Surrogate-model predictions

Naᵢ-Clᵢ in diamond cubic Si (space group Fd3̄m) was studied in estimated HSE, where its pair binding energy for neutral pair from neutral constituents (energy cost of separating the pair) equals 0.6 eV.
Vac_{N}-Sn_{Al} in wurtzite AlN (space group P6₃mc) was studied in ML-estimated HSE (remark: shallow levels aren't counted), where its (1+/0) level relative to the valence band maximum equals 3.33 eV.
Sr_{Si}-P_{C} in beta-SiC was studied in surrogate HSE (remark: shallow levels aren't counted), where its (0/1−) level relative to the valence band maximum equals 1.1 eV.
Within ML-estimated HSE, C on Hf's site next to P on Hf's site in HfZrO4 (space group Pc) (an ordered alloy) is found to have a pair binding energy for neutral pair from neutral constituents (energy cost of separating the pair) of 1.24 eV.